the interface between ScPt₃ and O-terminated diamond(111) was studied in ML-r²SCAN, where its interface energy equals -2.9 J/m².
Within ML-r²SCAN, the interface between W and GaSb(110) is found to have an interface energy of 1.8 J/m².
the interface between NiBi₂ and SiGe(100) was studied in ML-r²SCAN, where its interface energy equals 0.4 J/m².
the interface between NbCo₂Ga and AlN(101̄0) was studied in ML-r²SCAN, where its interface energy equals 2.9 J/m².
the interface between RhSn and 4H-SiC(0001̄) was studied in ML-r²SCAN, where its interface energy equals 1.3 J/m².
Be on CdSe(000-1) was studied in ML-r²SCAN, where its interface energy equals 1.3 J/m².
Within ML-r²SCAN, TiPt3 on Cd2SeTe(110) is found to have an interface energy of 1.0 J/m².
Within ML-r²SCAN, the interface between BePd and Si(100), with interfacial Er is found to have an interface energy of 0.4 J/m².
the interface between Hf₅Ga₃ and InP(100) was studied in ML-r²SCAN, where its interface energy equals -0.5 J/m².
Within ML-r²SCAN, TaSn2 on diamond(001) is found to have an interface energy of 4.3 J/m².
the interface between NbB₂ and CdS(0001̄) was studied in ML-r²SCAN, where its interface energy equals 0.3 J/m².
Within ML-r²SCAN, NiSi on InAlAs2(001) is found to have an interface energy of 1.3 J/m².
Within ML-r²SCAN, the interface between Ti₂Ga and O-terminated diamond(100) is found to have an interface energy of -5.2 J/m².
the interface between TiNi₃ and InAlP₂(001) was studied in ML-r²SCAN, where its interface energy equals 0.7 J/m².
Within ML-r²SCAN, the interface between NbB and GaSb(110) is found to have an interface energy of 1.5 J/m².
the interface between GdB₂ and 4H-SiC(0001̄) was studied in ML-r²SCAN, where its interface energy equals 1.5 J/m².
the interface between Ti₃Sb and diamond(100) was studied in ML-r²SCAN, where its interface energy equals 2.8 J/m².
the interface between VNi₂Ga and Ga₂AsP(001) was studied in ML-r²SCAN, where its interface energy equals 0.7 J/m².
the interface between NbPtSi and AlGaAs₂(001) was studied in ML-r²SCAN, where its interface energy equals 1.3 J/m².
HfGa3 on BeTe(110) was studied in ML-r²SCAN, where its interface energy equals 1.0 J/m².
the interface between Ti₂Ga and c-BN(001) was studied in ML-r²SCAN, where its interface energy equals 2.6 J/m².
Within ML-r²SCAN, the interface between Hf₂Ni and InP(100) is found to have an interface energy of -0.6 J/m².
HfRh3 on Ga2AsP(110) was studied in ML-r²SCAN, where its interface energy equals 0.1 J/m².
the interface between ScGa₃ and β-Ga₂O₃(100) was studied in ML-r²SCAN, where its interface energy equals -2.0 J/m².